Surrogate-model predictions for possibly hypothetical materials (not calculations).

tetragonal Cr5 Cu3 Te12 Ti1 [P42/mmc] was studied in ML-DFT-r2SCAN (remark: without LO-TO splitting), where its highest Γ-point phonon frequency equals 260 1/cm.

hexagonal Ba3 Pr2 Rh5 [P63/mmc] was studied in ML-DFT-r2SCAN (remark: without LO-TO splitting), where its highest Γ-point phonon frequency equals 176 1/cm.